Values estimated by a neural network for known or invented materials (not first-principles results):

- Sr3CaAu2 in C2/m, (10-1) surface: ML-r2SCAN adsorption energy of CH3 calculated with the r²SCAN functional 0.17 eV
- W2Co2AlGe in P-4m2, (1 1 3) slab: ML-r2SCAN surface energy per unit area 2.56 J m⁻²
- SrS(100) (Fm-3m) on top of NaCl(100) (Fm-3m), coincidence cell 2: ML-r2SCAN+rVV10 (remark: this method failed a lab check) interfacial work of separation 0.41 J m⁻²
- LaIrZn in Pnma, (1 0 0) slab: ML-r2SCAN surface energy per unit area 1.15 J m⁻²
- Im-3m Ta(100) on R-3m KPrTe2(10-14): ML-r2SCAN+rVV10 with HSE06 band edges (remark: this method failed a lab check; 4f levels left out) φBn 0.19 eV
- Ti6Nb2C7 in Cmcm: ML-r2SCAN bulk modulus B0 247 GPa
- La2AsO2 in I4/mmm: ML-HSE06 predicted E_gap 0.00 eV
- melt-quenched amorphous Ge30Sb15Si7Se48: ML-r2SCAN+D3 (remark: a learned potential made the glass) energy of formation (E_form) -0.13 eV per atom
- Cs2Sc2HfS6 in C2/m: ML-r2SCAN+rVV10 hole effective mass mh* 0.76 m_0
- melt-quenched amorphous 34.8La2O3–58.2ZrO2–7.1Ta2O5 (mol%): ML-r2SCAN (remark: a learned potential made the glass) static dielectric constant 24.3
- ordered Ba2.25Sr0.75TePd in Pmn21, (0 1 0) slab: ML-r2SCAN surface energy per unit area 0.36 J m⁻²
- TiPtSn(100) (F-43m)/Ba2PbO4(001) (I4/mmm) interface: ML-r2SCAN+rVV10 with HSE06 band edges valence band step from Ba2PbO4 to TiPtSn 2.13 eV
- YBiS3 in P21/m, for T = 300 K: ML-r2SCAN+rVV10 lattice contribution to thermal conductivity in the isotopically pure limit 3.09 W/(m K)
- Ca3In2Si3O12 in Ia-3d, Ga on Si's site: ML-r2SCAN with HSE06 band edges (remark: further charges may be stable) ε(0/−) − Ev 1.50 eV
- Mg3V2Si4O14 in C2/c: ML-r2SCAN+U predicted E_gap 1.61 eV
- Ba3Pd2Ru3 in Cmcm, neutral Ru vacancy defect (Vac_Ru), Ru-rich regime: ML-PBEsol defect formation energy 0.54 eV